Compound	Space group	Case	Functional	Remark	Result
Ca3P2S8	P-3m1	-	ML-r²SCAN	-	electron effective mass 0.59 m_e
FrAu3S2	#164	-	ML-r2SCAN+rVV10	-	formation energy -0.49 eV/atom
amorphous Si53Al37N10 oxide	-	-	ML-r2SCAN with HSE06's shift	a learned potential made the glass; this method failed a lab check	estimated Tauc gap 6.11 eV
K2Cr2O7	#7	-	ML-r²SCAN	-	hole mass 21.6 m_e
CrSi on Ge(110)	-	-	ML-r²SCAN	-	interface energy 1.61 J/m²
SiB3 (110)/CaO (100) stack, coincidence cell 2	-	-	ML-r2SCAN+rVV10	this method failed a lab check	work of separation 1.50 J/m²
Zr0.7Si0.3O1.71N0.19/Ge stack	-	-	ML-r2SCAN with hybrid band edges	a learned potential made the glass; this method failed a lab check	electron barrier 2.30 eV
SrMn2AsWO8	P-1	-	ML-r2SCAN+U	-	electron effective mass 1.38 m_e
Cs3Gd7O	#127	-	ML-r2SCAN+rVV10	-	formation energy -0.39 eV/atom
Zr2Ga/ZnTe (001)	-	-	ML-r2SCAN with HSE06 band edges	this method failed a lab check	electron barrier 1.25 eV
Y0.8Tb0.2O1.5/GaN stack	-	-	ML-r2SCAN with hybrid band edges	a learned potential made the glass; this method failed a lab check; 4f levels left out	electron barrier 1.31 eV
Na2CoCl4	#62	-	ML-r2SCAN+U+rVV10 and HSE06	-	electronic permittivity 2.49
K2SeO3	#164	-	ML-HSE06	-	estimated band gap 5.78 eV
ZnBe2Se3	#9	vanadium-for-zinc substitution	ML-HSE06	further charges may be stable	transition level above valence band (+1/0) 1.17 eV
BiRuO4	#26	-	ML-r2SCAN+rVV10	-	formation energy -1.20 eV/atom
Cs5Tl10Br2ClF12	P-1	-	ML-r2SCAN+rVV10	-	bulk modulus 21.0 GPa